Estimates, from a fitted model

Columns: ML-estimated zero-frequency dielectric constant; ML-estimated atomic volume [Å³]
I4$_{1}$/amd Bi$_{0.87}$Y$_{0.13}$VO$_{4}$ = 35.1, 14.0
Cu0.036Ag0.144HfSe2 = 20.3, 24
Li$_{2}$MgTiS$_{4}$ = 24.1, 17.6
Ba2InV0.75Nb0.25La0.036O6.054 = 21.7, 14.7
PbTi$_{0.54}$Hf$_{0.46}$O$_{3}$ = 398, 13.4
SrCd$_{5}$O$_{6}$ = 17.4, 13.7
V$_{3}$InO$_{9}$ = 9.5, 15.8
Sm$_{2}$CuS$_{4}$ = 17.3, 21
CdSn3S4 = 33.7, 24
As$_{4}$CsNdO$_{12}$ = 8.7, 15.4
Zr$_{2}$FePb$_{2}$SeS$_{6}$ = 41.3, 23
Gd$_{2}$Lu$_{3}$Ta$_{3}$Pd$_{3}$O$_{21}$ = 19.3, 12.1
Eu$_{2}$Mn$_{3}$O$_{8}$ = 17.3, 11.6
F-43m Be17Fe12O29 = 11.1, 8.6
Ca4DySc3O10 = 18.4, 13.2
Ca$_{2}$BSbO$_{6}$ = 12.5, 11.7
Bi$_{0.4}$Y$_{0.6}$VO$_{4}$ = 22.2, 13.5
P-1 PCl5 = 4.32, 28
Tl6Zr2O7 = 25.3, 19.3
Ba$_{2}$TbNbNi$_{0.0036}$Ce$_{0.0144}$O$_{6.036}$ = 40.3, 15.2
Tl$_{5}$I$_{3}$Br$_{2}$ = 26.0, 36
CsP3 = 7.6, 32
LiPPdO4 = 6.4, 11.9
F = 2.82, 15.2